Machine-learning estimates, not calculations

- C15 YPt₂(110) grown on chalcopyrite silver indium telluride (110): estimated r2SCAN+rVV10 (remark: this method failed a lab check: work of separation) interfacial work of separation 2 J m⁻²
- orthorhombic diniobium carbide (100) grown on tetragonal Pd₄Se(100): estimated r2SCAN+rVV10 interfacial work of separation 4.3 J m⁻²
- fcc copper(110) grown on D03 LaMg₃(100): estimated r2SCAN+rVV10 interfacial work of separation 2.3 J m⁻²
- tetragonal V₃B₂(110) grown on monoclinic Nb₂Se(001): estimated r2SCAN+rVV10 interfacial work of separation 3 J m⁻²
- tetragonal TiGa₃(101) grown on cubic LuRh₂(111): estimated r2SCAN+rVV10 interfacial work of separation 4 J m⁻²
- orthorhombic ruthenium diantimonide (010) grown on rhombohedral Ba₃As₂O₈(0001): estimated r2SCAN+rVV10 interfacial work of separation 0.3 J m⁻²
- orthorhombic Y₃Ge₅(001) grown on tetragonal copper zinc germanium selenide (001): estimated r2SCAN+rVV10 (remark: this method failed a lab check: work of separation) interfacial work of separation 1.1 J m⁻²
- cubic ScPt₃(110) grown on hexagonal Nb₃S₄(112̄0): estimated r2SCAN+rVV10 interfacial work of separation 2.1 J m⁻²
- F-43m CdS(100) on Pnma SrZrO3(010): estimated r2SCAN+rVV10 interfacial work of separation 1.1 J m⁻²
- hexagonal tantalum disilicide (0001) grown on tetragonal platinum(II) sulfide (112): estimated r2SCAN+rVV10 (remark: this method failed a lab check: work of separation) interfacial work of separation 3.5 J m⁻²
- Sr(111) on TiO2-ended BaTiO3(001) (cubic perovskite structure): estimated r2SCAN+rVV10 (remark: this method failed a lab check: a work of adhesion's change between two substrates) interfacial work of separation 2.3 J m⁻²
- mullite-type Bi₂Al₄O₉(100) grown on orthorhombic antimony selenide (100): estimated r2SCAN+rVV10 interfacial work of separation 0.3 J m⁻²
- orthorhombic hafnium disilicide (010) grown on δ-Ni₂Si(001): estimated r2SCAN+rVV10 interfacial work of separation 4.3 J m⁻²
- orthorhombic platinum digermanide (010) grown on half-Heusler YNiSb(110): estimated r2SCAN+rVV10 (remark: this method failed a lab check: work of separation) interfacial work of separation 1.9 J m⁻²
- trigonal lanthanum oxide (011̄1) grown on A-type neodymium oxide (011̄1): estimated r2SCAN+rVV10 interfacial work of separation 2 J m⁻²
- tantalum nitride (112̄0) [P6̄2m] grown on cubic indium arsenide (110): estimated r2SCAN+rVV10 (remark: this method failed a lab check: work of separation) interfacial work of separation 0.7 J m⁻²
- hexagonal CaAgP(101̄0) grown on cubic copper(I) bromide (111)A: estimated r2SCAN+rVV10 interfacial work of separation 1.8 J m⁻²
- orthorhombic calcium bromide (100) grown on ferroelectric orthorhombic hafnium oxide (100): estimated r2SCAN+rVV10 interfacial work of separation 0.8 J m⁻²
- tetragonal dysprosium oxytelluride (101) grown on rhombohedral NaInS₂(101̄1): estimated r2SCAN+rVV10 interfacial work of separation 0.9 J m⁻²
- β-WP₂(010) grown on cubic yttrium nitride (100): estimated r2SCAN+rVV10 (remark: this method failed a lab check: work of separation) interfacial work of separation 1 J m⁻²
- Sb(0001) on GeO2(0001) (quartz structure): estimated r2SCAN+rVV10 (remark: this method failed a lab check: a work of adhesion's change between two substrates) interfacial work of separation 0.3 J m⁻²
- hexagonal cadmium(101̄0) grown on rhombohedral copper indium oxide (112̄0): estimated r2SCAN+rVV10 (remark: this method failed a lab check: work of separation) interfacial work of separation 1.2 J m⁻²
- cubic cesium tellurium bromide (100) grown on rhombohedral sodium yttrium sulfide (101̄4): estimated r2SCAN+rVV10 interfacial work of separation 0.2 J m⁻²
- Pnnm NiSb2(010) on Pm-3m RuAl(100): estimated r2SCAN+rVV10 interfacial work of separation 3.8 J m⁻²